Estimates, from a fitted model

# ML-estimated formation energy [eV atom⁻¹]; ML-estimated hardness H [GPa]; ML-estimated mean atomic volume [Å³]
MoTe3O8 -1.3, 4.1, 14.30
In7Ta 0.00, 1.1, 23.5
Cs2ReBr6 -1.3, 0.9, 34.3
ScBr3 (scandium tribromide) -2.0, 0.9, 30.5
CrO10Rb2W2 -2.1, 3.2, 16.19
La2Si -0.60, 2.6, 29.9
Bi6O30S5Ti3 -1.8, 3.5, 13.20
AsCu -0.02, 2.5, 16.40
orthorhombic Cd2Ni (Fddd) -0.06, 2.7, 17.58
AsRb9Sb3Tm -0.60, 0.9, 42.2
orthorhombic BiO0.6Se0.4I (Pnma) -0.74, 1.1, 27.6
EuOF (europium oxyfluoride) -3.8, 6.5, 13.79
As15Sn4 -0.03, 1.9, 23.4
Ni3O6S -1.4, 6.4, 10.57
H16Na10Ni3 -0.24, 2.1, 11.46
Bi4Cu12S13 -0.32, 1.8, 19.34
In1.85Fe0.15O3 -1.9, 8, 12.67
Ag3P 0.03, 1.9, 17.45
AgCSb 0.68, 4.1, 20.8
Ce5Sb3 -1.1, 2.8, 31.0
Ir0.402Fe0.268S2 -0.48, 7.7, 16.78
OsGe2 (osmium digermanide) -0.10, 7.8, 15.52
P21/m NdP5 -0.66, 5.3, 21.0
AgH2NO3 -0.41, 0.9, 11.27